Estimated by a model fitted to DFT

Crystal & Functional & Remark & Work of separation [J/m²] \\
\hline
SrSn(111)/InGaO3(10-12) junction & ML-r2SCAN+rVV10 & this method failed a lab check: work of separation & 1.51 \\
I4/mmm HfH2(112) on Pm-3m HoRh(110) & ML-r2SCAN+rVV10 & - & 3.17 \\
P63/mcm Ti5Si3(10-10) on P63/mmc Ti2AlN(0001) & ML-r2SCAN+rVV10 & - & 4.68 \\
aluminum fluoride (10-11)/cubic carbon(111) junction & ML-r2SCAN+rVV10 & - & 1.82 \\
Ni3Sn4(100)/dinickel boride (110) junction & ML-r2SCAN+rVV10 & - & 3.35 \\
gallium(001)/Hf5Si3(10-11) junction & ML-r2SCAN+rVV10 & - & 2.84 \\
molybdenum(110)/HfMo2(111) junction & ML-r2SCAN+rVV10 & - & 5.74 \\
Pnnm PtGe2(101) on R-3m NaScO2(10-14) & ML-r2SCAN+rVV10 & this method failed a lab check: work of separation & 0.89 \\
beryllium telluride (111)B/sodium selenide (111) junction & ML-r2SCAN+rVV10 & - & 0.65 \\
Zr(0001) on TaN(11−20) (ε-TaN structure) & ML-r2SCAN+rVV10 & this method has passed no lab check, and failed one on pairs that react & 4.12 \\
cesium(111)/TiTc(111) junction & ML-r2SCAN+rVV10 & - & 0.97 \\
ruthenium diboride (210)/scandium(0001) interface & ML-r2SCAN+rVV10 & this method has passed no lab check, and failed one on pairs that react & 4.38 \\